Read every value below as a machine-learned estimate of what the stated method would give, not as a calculation or measurement. Some random noise has been added.

Note on the Hf_i–Te_S pair in molybdenite (MoS2) (P63/mmc, No. 194): association energy for neutral pair from neutral constituents (> 0 is attractive) with ML-predicted HSE is 0.1 eV.
We report the ML-predicted r²SCAN energy of segregation (dopant at the optimal interface site minus dopant in the semiconductor) for Al at a site normally held by Si sitting between the Nb₃Rh film and the SiGe (110) surface (remark: an idealized interface) as -1.1 eV.
ML-predicted r²SCAN+rVV10 puts the impurity-modified work of separation for the Au (001)/baddeleyite-type HfO₂ (1̄11) interface after the addition of C at an areal density of 6.9 nm^-2 (remark: this method failed a lab check: a work of adhesion's change between two substrates) at 0.63 J/m².
Question: For a Cr–P defect pair (Crᵢ–P_N) in beta-silicon nitride, what is the pair binding energy (energy released on pairing) for neutral defects in ML-predicted HSE? Answer: 1.0 eV.
With exchange and correlation described by ML-predicted r²SCAN, the bulk-to-interface segregation energy for an extra Ti atom between lattice sites located at the Ge (111)/Pt₂Ge (Fe2P type) boundary (remark: an idealized interface) is -3.7 eV.
In the ML-predicted HSE description of Na substituting for Ge complexed with Zn substituting for Ge (Na_Ge–Zn_Ge) in zinc-blende SiGe (ordered mixed crystal), the Eb (energy released on pairing) for neutral defects is 1.0 eV.
Checked the ML-predicted HSE interstitial detachment energy (cost of moving the added interstitial far from the cluster, all species neutral) for the complex formed when one W atom in an interstitial position joins a vacancy with one Sn on neighbouring lattice sites in silicon and got about 2.8 eV.
Our ML-predicted HSE estimate of the cumulative binding energy for a monovacancy with one Zn and one C substituted in its first shell in diamond-cubic Ge (Fd-3m) (remark: all defects neutral) is 1.3 eV.
For reference, the ML-predicted HSE interstitial-to-cluster binding energy for a single Fe interstitial added to a vacancy whose nearest neighbours include one P in elemental silicon-I (remark: all defects neutral) is 3.7 eV.
Density functional theory with ML-predicted HSE puts the total association energy (energy released when the vacancy and all dopants come together, all species neutral) for a single Sb2SnV defect in silicon (Si) at about 3.9 eV.
The ML-predicted HSE prediction for the binding energy (positive if they attract) (between neutral defects) of niobium replacing silicon complexed with calcium replacing germanium in zinc-blende SiGe (ordered alloy phase) is 3.5 eV.
For reference, the ML-predicted HSE binding energy (neutral defects, energy released on pairing) for Be on Si's site next to Li on Si's site in diamond cubic Si (Fd-3m) is 2.2 eV.
ML-predicted HSE | Bi on Si's site next to interstitial Ag in diamond cubic Si (Fd-3m) | E_b for neutral defects (positive if bound) | about 0.1 eV
